Surrogate-model predictions

formula & theory & remark & work of separation [J/m²] \\
\hline
cubic Nb$_{3}$Ge (110) with a rhombohedral Pt$_{2}$Te$_{3}$ (0001) overlayer & ML-estimated r2SCAN+rVV10 & - & 2.26 \\
rhombohedral KDyS$_{2}$ (10$\bar{1}$4) with an orthorhombic CaAg (111) overlayer & ML-estimated r2SCAN+rVV10 & this method failed a lab check: work of separation & 0.97 \\
cubic BeTe (110) with a cubic YPt$_{2}$ (110) overlayer & ML-estimated r2SCAN+rVV10 & this method failed a lab check: work of separation & 1.5 \\
cubic SnF$_{3}$ (100) with a cubic AgBr (100) overlayer & ML-estimated r2SCAN+rVV10 & - & 0.28 \\
cubic ThRh$_{3}$ (111) with a tetragonal TaO$_{2}$ (100) overlayer & ML-estimated r2SCAN+rVV10 & - & 2.32 \\
Ir (111) on top of VSi-ended V$_{3}$Si (001) (A15 structure) & ML-estimated r2SCAN+rVV10 & this method has passed no lab check, and failed one on pairs that react & 5.84 \\
cubic Nb$_{3}$Sn (100) with a rhombohedral PtCoO$_{2}$ (0001) overlayer & ML-estimated r2SCAN+rVV10 & - & 5.74 \\
orthorhombic CaSO$_{4}$ (100) with a cubic BN (110) overlayer & ML-estimated r2SCAN+rVV10 & - & 0.48 \\
orthorhombic Ti$_{2}$Se (010) with a hexagonal AlTi$_{4}$N$_{3}$ (0001) overlayer & ML-estimated r2SCAN+rVV10 & - & 3.59 \\
monoclinic SrBiO$_{3}$ (011) with a hexagonal PtSn (10$\bar{1}$0) overlayer & ML-estimated r2SCAN+rVV10 & this method failed a lab check: work of separation & 1.39 \\
rhombohedral RbHoS$_{2}$ (10$\bar{1}$4) with a cubic Li$_{2}$Se (110) overlayer & ML-estimated r2SCAN+rVV10 & - & 0.58 \\
cubic AgI (110) with an orthorhombic CaAg (010) overlayer & ML-estimated r2SCAN+rVV10 & this method failed a lab check: work of separation & 1.16 \\
cubic Nb$_{3}$Pt (111) with a hexagonal Ti$_{3}$Se$_{4}$ (10$\bar{1}$0) overlayer & ML-estimated r2SCAN+rVV10 & - & 2.35 \\
cubic PbTe (100) with a cubic V$_{3}$Si (100) overlayer & ML-estimated r2SCAN+rVV10 & this method failed a lab check: work of separation & 2.13 \\
cubic Al (100) with a cubic Ca (100) overlayer & ML-estimated r2SCAN+rVV10 & - & 1.7 \\
P3112 V6C5(0001) on Pnma ScAlO3(110) & ML-estimated r2SCAN+rVV10 & this method failed a lab check: work of separation & 2.03 \\
cubic Ca (110) with a cubic NdHg (100) overlayer & ML-estimated r2SCAN+rVV10 & - & 1.69 \\
P6/mmm TaB2(10-11) on P6/mmm HfB2(0001) & ML-estimated r2SCAN+rVV10 & - & 5.01 \\
P63/mmc Ti2GaN(0001) on Immm LiC(101) & ML-estimated r2SCAN+rVV10 & this method failed a lab check: work of separation & 3.15 \\
Fd-3m LaRh2(111) on P63/mmc Ti2AlN(0001) & ML-estimated r2SCAN+rVV10 & - & 3.17 \\
P63/mmc Co(0001) on I4/mcm Ta2Ni(110) & ML-estimated r2SCAN+rVV10 & - & 5.15 \\
cubic Cs$_{2}$GeF$_{6}$ (111) with a hexagonal Pd$_{2}$Si (10$\bar{1}$0) overlayer & ML-estimated r2SCAN+rVV10 & this method failed a lab check: work of separation & 0.29 \\
Ce (111) on top of CaTiO$_{3}$ (100) (orthorhombic perovskite structure) & ML-estimated r2SCAN+rVV10 & this method failed a lab check: a work of adhesion's change between two substrates & 1.99 \\
TaN (10$\bar{1}$1) (P$\bar{6}$2m) with a monoclinic Ni$_{3}$Sn$_{4}$ (100) overlayer & ML-estimated r2SCAN+rVV10 & - & 2.7 \\
cubic Yb (100) with a cubic LaMg$_{3}$ (110) overlayer & ML-estimated r2SCAN+rVV10 & - & 1.64 \\
R-3m RbTmO2(10-11) on R-3m RbDyO2(10-11) & ML-estimated r2SCAN+rVV10 & - & 1.06 \\
cubic NdTe (100) with an orthorhombic Cr$_{3}$C$_{2}$ (100) overlayer & ML-estimated r2SCAN+rVV10 & - & 2.29 \\
orthorhombic SrSnO$_{3}$ (010) with a cubic NiO (100) overlayer & ML-estimated r2SCAN+rVV10 & - & 2.39 \\
tetragonal Ba$_{2}$ZnN$_{2}$ (001) with a tetragonal ZnSnP$_{2}$ (110) overlayer & ML-estimated r2SCAN+rVV10 & - & 0.97 \\
orthorhombic Ca$_{2}$SiO$_{4}$ (100) with a cubic FeNi$_{3}$ (100) overlayer & ML-estimated r2SCAN+rVV10 & this method failed a lab check: work of separation & 0.85 \\
hexagonal GaN (10$\bar{1}$0) with a cubic LaMg$_{3}$ (111) overlayer & ML-estimated r2SCAN+rVV10 & this method failed a lab check: work of separation & 2.45 \\
cubic LaNi$_{2}$ (111) with a cubic Rh (111) overlayer & ML-estimated r2SCAN+rVV10 & - & 3.76 \\